ML estimates for possibly hypothetical materials

[ML-DFT (r2SCAN)] hexagonal LaNPd (P-62m, hexagonal): width of the widest forbidden frequency range between phonon bands = 107 cm⁻¹